ML estimates for real and hypothetical materials.

We ran ML-r2SCAN+D3 on a-S<sub>0.54</sub>Ga<sub>0.26</sub>Ge<sub>0.2</sub> (remark: a learned potential made the glass) and found that its formation energy E<sub>f</sub> is -0.47 eV per atom.
When the (130) surface of Mg3NiO4 (space group Cmc21) (from the bulk band edges) is calculated with ML-r2SCAN, the E<sub>vac</sub> − E<sub>VBM</sub> is 4.50 eV.